# Estimates from a network trained on simulations for real and hypothetical materials

ML-r²SCAN run on (20-1) Zn2Li2HfSe4 surface (space group C2/m) finished: surface energy = 0.27 J/m²
ML-r²SCAN run on Mn (space group P4_132), dilute Sn impurity finished: heat of solution from its element = -0.06 eV
ML-r2SCAN+U+rVV10 run on Cr14MgO16 (space group P-1) finished: formation energy = -2.00 eV per atom
ML-r²SCAN run on HfTiZn2Cu2Ta2 (space group P-4m2) finished: plasma frequency = 3.30 eV